Surrogate-model predictions for materials that may not exist (not simulated directly):

ML-r²SCAN run on RbIO3 (space group P-1) finished: CBM effective mass = 1.21 m0